Estimated by a model fitted to DFT

monoclinic HfO2, I_O-Ti_Hf complex by ML-HSE06 (remark: shallow levels aren't counted) -> transition level above valence band (-1/-2) 5.45 eV
theta-Al2O3, Al vacancy defect neighboring a vanadium interstitial defect by surrogate HSE06 (remark: shallow levels aren't counted) -> (1-/2-) level relative to the valence band maximum 4.61 eV